Estimated by a model fitted to DFT

Within ML-estimated r²SCAN+rVV10, Fd-3m Bi2Ir2O7(111) on P-3m1 PtSe2(0001) is found to have a work of separation per unit area of 1.22 J/m².